Approximate values from a learned model for real and hypothetical materials

ML-DD-RSH-CAM run on Ga4 Ge1 O8 in C2/m, monoclinic, Sb_{Ga} defect (remark: further charges may be stable) finished: transition level above valence band (0/-1) = 5.76 eV
ML-DD-RSH-CAM run on Ag2BeGeS4 in I-4, As on S's site (remark: further charges may be stable) finished: transition level above valence band (0/-1) = 1.71 eV
ML-PBE0 run on Hf1 O2 in P21/c, monoclinic, Sr_{Hf} defect (remark: further charges may be stable) finished: transition level above valence band (0/-1) = 1.08 eV
ML-r2SCAN with HSE06 band edges run on O2 Ti1 in C2/m, monoclinic, Al_{Ti} defect (remark: further charges may be stable) finished: transition level above valence band (0/-1) = 1.20 eV
ML-r2SCAN with HSE06 band edges run on Mg2PN3 in Cmc21, Li on Mg's site (remark: further charges may be stable) finished: transition level above valence band (0/-1) = 0.73 eV
ML-r2SCAN with HSE06 band edges run on Y2Ge2O7 in Fd-3m, Ti on Ge's site (remark: further charges may be stable) finished: transition level above valence band (0/-1) = 4.66 eV
ML-HSE06 hybrid DFT run on P4 Si1 Sn1 Zn2 in I-4, tetragonal, Al_{Sn} defect (remark: further charges may be stable) finished: transition level above valence band (0/-1) = 0.03 eV
ML-r2SCAN with HSE06 band edges run on GaLa3As4 in Pm, C on As's site (remark: further charges may be stable) finished: transition level above valence band (0/-1) = 0.08 eV
ML-HSE06 hybrid DFT run on Al1 Ga1 P2 in P-4m2, tetragonal, P_{Al} defect (remark: further charges may be stable) finished: transition level above valence band (0/-1) = 2.14 eV
ML-HSE06 hybrid DFT run on Al2 Cu2 S1 Se3 in C2, monoclinic, Pd_{Se} defect (remark: further charges may be stable) finished: transition level above valence band (0/-1) = 1.20 eV
ML-HSE06 hybrid DFT run on In2 O5 Sr2 in C2/m, monoclinic, Bi_{O} defect (remark: further charges may be stable) finished: transition level above valence band (0/-1) = 2.30 eV
ML-HSE06 hybrid DFT run on AlAs in F-43m, Ge on As's site (remark: further charges may be stable) finished: transition level above valence band (0/-1) = 0.55 eV
ML-HSE06 hybrid DFT run on Au1 K1 Se1 in Cmcm, orthorhombic, N_{Se} defect (remark: further charges may be stable) finished: transition level above valence band (0/-1) = 1.73 eV
ML-HSE06 hybrid DFT run on Eu1 F1 I1 in P4/nmm, tetragonal, I_{F} defect (remark: further charges may be stable) finished: transition level above valence band (0/-1) = 2.26 eV
ML-DD-RSH-CAM run on GaAl2Sb3 in Cc, Mg on Ga's site (remark: further charges may be stable) finished: transition level above valence band (0/-1) = 0.00 eV
ML-r2SCAN+rVV10 with HSE06 band edges run on La1 P1 S4 in I41/acd, tetragonal, Ta_{La} defect (remark: further charges may be stable) finished: transition level above valence band (0/-1) = 2.77 eV